# Predictions of a model fitted to DFT for possibly hypothetical materials (not first-principles results)

According to ML-r²SCAN+rVV10, P2SeS2 in P21/c has a compression modulus of 19 GPa. According to ML-r²SCAN+U, Mo6V9Mn4O31 in P-1, no. 2 has a compression modulus of 187 GPa. At the ML-r²SCAN+rVV10 level, Hf2Nd2O7 in Fd-3m, no. 227 shows a compression modulus of 183 GPa. At the ML-r²SCAN level, Al3MnNb2 in P6_3/mmc, no. 194 shows a compression modulus of 146 GPa.